| Formula | Space group | System | Theory | Remark | Result |
|---|---|---|---|---|---|
| a-In19.1Ga15.9Zn3.7Al2O59.3 | - | - | ML-r2SCAN+rVV10 | a learned potential made the glass | Young's modulus (Y) 110 GPa |
| SrPtTe | P213 | Pt and Te on each other's sites, charge: 0 | ML-DFT-r2SCAN | - | total energy change on exchanging the positions of two nearby atoms 2.71 eV |
| amorphous B0.7Si0.3O0.37N0.86 on 4H-SiC | - | - | ML-r2SCAN with hybrid band edges | a learned potential made the glass; this method failed a lab check | electron barrier from 4H-SiC into B0.7Si0.3O0.37N0.86 2.61 eV |
| Zn2AsI (001) | Pmmn | - | ML-r2SCAN+rVV10 | - | IP 5.40 eV |
| C11H17FN8O3 | P-1 | - | ML-DFT-r2SCAN | without LO-TO splitting | highest-frequency Γ mode without LO–TO splitting 3369 cm⁻¹ |
| In4AlAs5 | R3m | - | ML-r2SCAN+rVV10 | - | electron effective mass m* 0.056 m_0 |
| ordered CdSn0.5Si0.5P2 | I-4 | In at the Sn position | ML-DD-RSH-CAM | further charges may be stable | (−/0) defect level above the top of the valence band 0.03 eV |
| BiMnN6 | P21/c | - | ML-r2SCAN+U+rVV10 | - | predicted E_gap 0.35 eV |